ZnCu2Ag2SnTe14 in #123 / ML-r²SCAN+rVV10 / average sound speed v_avg 1.83 km s⁻¹